## Ni7Fe22O40 in C2, (001) face, from the bulk band edges
ML-r²SCAN+U results
valence band maximum below the vacuum level: 5.68 eV